Predictions of a model fitted to DFT for real and hypothetical materials (not calculations)

We ran ML-r²SCAN+rVV10 on amorphous Ti₀.₄₂Si₀.₄Ge₀.₁₈O₂ (remark: a learned potential made the glass) and found that its mass density ρ_m is 3.04 g/cm3.